| formula | symmetry | functional | hole mass [m_e] |
|---|---|---|---|
| CdSe$_2$O$_5$ | Pbcn | ML-r2SCAN+rVV10 | 1.7 |
| La2AlCu2AsS7 | C2 | ML-r2SCAN+rVV10 | 1.8 |
| KBiGeS4 | P21/c | ML-r2SCAN+rVV10 | 1.8 |
| (NO)F·4HF | Cc | ML-r2SCAN+rVV10 | 32 |
| CsH3P2O7·H2O | P-1 | ML-r²SCAN | 21 |
| SrCaHf2O6 | Pmc21 | ML-r²SCAN | 3 |
| MoLa2BiO6 | R3 | ML-r²SCAN | 7 |
| Zn10Ga4GeTe13 | P1 | ML-r²SCAN | 0.6 |
| KLaGeCl6 | P-31c | ML-r2SCAN+rVV10 | 14 |
| SrHfNb$_2$O$_8$ | I$\bar{4}$ | ML-r²SCAN | 3.0 |
| Zr$_3$Ta$_6$Nb$_2$SiO$_{28}$ | F222 | ML-r2SCAN+rVV10 | 4 |
| La$_3$GaOSe$_5$ | Pnma | ML-r²SCAN | 1.0 |
| KNa2PuI6 | R3 | ML-r2SCAN+rVV10 | 17 |
| C$_6$H$_{15}$ClN$_3$NaO$_3$ | P31c | ML-r2SCAN+rVV10 | 13 |
| TlBe$_2$In$_3$F$_8$ | P$\bar{3}$m1 | ML-r²SCAN | 2.7 |
| LaInCl$_4$ | Pnma | ML-r2SCAN+rVV10 | 1.8 |